Ti3Al(0001) deposited on Ti3SiC2(0001)
functional: ML-r2SCAN+rVV10
remark: this method failed a lab check
work of separation: 4.89 J/m²

YPt2(111) deposited on SrNbO3(100)
functional: ML-r2SCAN+rVV10
remark: this method failed a lab check
work of separation: 2.63 J/m²

Ti8Hg6PbCaO24 [R-3, rhombohedral], (21-31) surface
functional: ML-r2SCAN meta-GGA
surface energy: 0.93 J/m²

hexagonal CdSe(10-10) on top of MoSe2(0001)
functional: ML-r2SCAN+rVV10 with HSE06 band edges
valence offset (film less substrate): -0.63 eV

Zr6In2N [I4/mmm], neutral N vacancy, N-rich
functional: ML-r2SCAN meta-GGA
formation energy: 3.98 eV

Li2Te(111) on top of SnSb2Te4(0001)
functional: ML-r2SCAN+rVV10 with HSE06 band edges
valence offset (film less substrate): -0.09 eV

Cu4HfS4 [I-42m], (211) surface
functional: ML-r2SCAN meta-GGA
ionization energy: 5.13 eV

Cd0.5Hg0.5S/In0.75Ga0.25As0.9375P0.0625 grown on InP(001)
functional: ML-HSE06 with spin–orbit coupling
remark: this method failed a lab check
hole barrier from the first layer into the second: -0.91 eV

nickel indium arsenide Ni5InAs [P4/mmm, tetragonal], arsenic–nickel anti-site defect pair, charge: 0
functional: ML-r2SCAN meta-GGA
energy to exchange two nearby atoms: 2.51 eV

In60Si15Se25 glass
functional: ML-r2SCAN with HSE06's shift
remark: a learned potential made the glass; this method failed a lab check
estimated Tauc gap: 0.40 eV

Rh2Si/AlSb(001) stack
functional: ML-r2SCAN meta-GGA
interface energy: 0.47 J/m²

calcium cadmium sulfide CaCdS2 [P3m1, trigonal]
functional: ML-r2SCAN+D4
shear modulus: 12.8 GPa